Predictions of a model fitted to DFT for known or invented materials (not first-principles results):

ML-r2SCAN+rVV10 run on C7H5NO3S in P21/c finished: single-crystal elastic constant C66 = 5.7 GPa
ML-r²SCAN run on IrPd3Sn4 in Pm finished: single-crystal elastic constant C66 = 71.2 GPa
ML-r2SCAN+rVV10 run on triclinic C22H40N14S4 in P-1, No. 2 finished: single-crystal elastic constant C66 = 7.7 GPa
ML-r²SCAN run on tetragonal Pd9AlSi2 in P4/mmm, No. 123 finished: single-crystal elastic constant C66 = 85.3 GPa
ML-r²SCAN run on tetragonal Sc2Ga in I4/mcm, No. 140 finished: single-crystal elastic constant C66 = 39.9 GPa
ML-r²SCAN run on monoclinic VCrScCu in P2_1/m, No. 11 finished: single-crystal elastic constant C66 = 55.8 GPa
ML-r2SCAN+rVV10 run on C10Cl6CuN6O8 in P-1 finished: single-crystal elastic constant C66 = 7.9 GPa
ML-r²SCAN run on tetragonal Ru5InP in P4/mmm, No. 123 finished: single-crystal elastic constant C66 = 137.2 GPa
ML-r²SCAN run on monoclinic K3LiY2B6H28 in P2_1/c, No. 14 finished: single-crystal elastic constant C66 = 9.4 GPa
ML-r²SCAN run on tetragonal O2Zn5 in P4/mbm, No. 127 finished: single-crystal elastic constant C66 = 32.4 GPa
ML-r²SCAN run on monoclinic Bi2Te2Ru4Pt3Rh7 in Cm, No. 8 finished: single-crystal elastic constant C66 = 58.3 GPa
ML-r2SCAN+U run on orthorhombic MnAl2O5 in Pnma, No. 62 finished: single-crystal elastic constant C66 = 125.7 GPa
ML-r2SCAN+rVV10 run on Ca2LaInSn4 in P2/m finished: single-crystal elastic constant C66 = 29.2 GPa
ML-r²SCAN run on orthorhombic Zn3Co in Cmcm, No. 63 finished: single-crystal elastic constant C66 = 51.1 GPa
ML-r²SCAN run on monoclinic Sr2GaGeN in P2_1/m, No. 11 finished: single-crystal elastic constant C66 = 35.8 GPa
ML-r²SCAN run on BaCaGaF7 in P2/c finished: single-crystal elastic constant C66 = 30.5 GPa
ML-r²SCAN run on tetragonal SmCo2N2 in I4/mmm, No. 139 finished: single-crystal elastic constant C66 = 118.1 GPa
ML-r²SCAN run on monoclinic Th2HfO6 in P2_1/c, No. 14 finished: single-crystal elastic constant C66 = 74.1 GPa
ML-r²SCAN run on ScPSn5 in P4/mmm finished: single-crystal elastic constant C66 = 22.2 GPa
ML-r²SCAN run on orthorhombic NiSbAs in Pmn2_1, No. 31 finished: single-crystal elastic constant C66 = 71.7 GPa
ML-r2SCAN+rVV10 run on monoclinic CH3KO4S in P2_1/c, No. 14 finished: single-crystal elastic constant C66 = 10.5 GPa
ML-r²SCAN run on orthorhombic Ac2Hg2Sn3 in Cmmm, No. 65 finished: single-crystal elastic constant C66 = 26.5 GPa
ML-r²SCAN run on tetragonal PdIr3 in I4/mmm, No. 139 finished: single-crystal elastic constant C66 = 213.0 GPa
ML-r2SCAN+rVV10 run on B14H18F6Ba2O2 in P-1 finished: single-crystal elastic constant C66 = 8.6 GPa
ML-r²SCAN run on monoclinic Ca3RuGa3 in P2_1, No. 4 finished: single-crystal elastic constant C66 = 28.9 GPa
ML-r2SCAN+rVV10 run on monoclinic La6AsCu2Se3 in C2/m, No. 12 finished: single-crystal elastic constant C66 = 25.1 GPa
ML-r²SCAN run on tetragonal Ni2GeB2O7 in I4/mcm, No. 140 finished: single-crystal elastic constant C66 = 103.8 GPa
ML-r²SCAN run on tetragonal Sc2CoSn4 in I4/mmm, No. 139 finished: single-crystal elastic constant C66 = 48.2 GPa
ML-r²SCAN run on monoclinic SnLaAl3S7 in P2_1, No. 4 finished: single-crystal elastic constant C66 = 21.8 GPa
ML-r²SCAN run on orthorhombic Hf3CBi in Cmcm, No. 63 finished: single-crystal elastic constant C66 = 102.4 GPa
ML-r²SCAN run on monoclinic LaTa3O9 in P2_1/m, No. 11 finished: single-crystal elastic constant C66 = 75.1 GPa
ML-r2SCAN+rVV10 run on monoclinic Na3GdCl6 in P2_1/c, No. 14 finished: single-crystal elastic constant C66 = 13.6 GPa